Machine-learning estimates, not calculations

monoclinic HfO2 (P21/c), manganese–oxygen complex (Mn_i–O_i) by estimated hybrid DFT (HSE06) → pair binding energy for Mn_i′ + O_i′′ ⇌ (Mn_i-O_i)′′′ (isolated defects minus complex) -0.03 eV
monoclinic Ga2O3, molybdenum–sulfur complex (Mo_Ga–S_O) by ML-predicted hybrid DFT (HSE06) → pair binding energy for Mo_Ga^× + S_O^× ⇌ (Mo_Ga-S_O)^× (isolated defects minus complex) 0.06 eV
Si, potassium–silicon complex (K_i–Si_i) by surrogate hybrid DFT (HSE06) → pair binding energy for K_i^• + Si_i^•• ⇌ (K_i-Si_i)^••• (isolated defects minus complex) -0.37 eV
4H-SiC (P63mc), Ga on Si's site next to Ta on Si's site by ML-hybrid DFT (HSE06) → pair binding energy for neutral defects (isolated defects minus complex) 2.69 eV
GaAs, potassium–hydrogen complex (K_Ga–H_i) by ML-estimated hybrid DFT (HSE06) → pair binding energy for K_Ga^× + H_i^• ⇌ (K_Ga-H_i)^• (isolated defects minus complex) 0.87 eV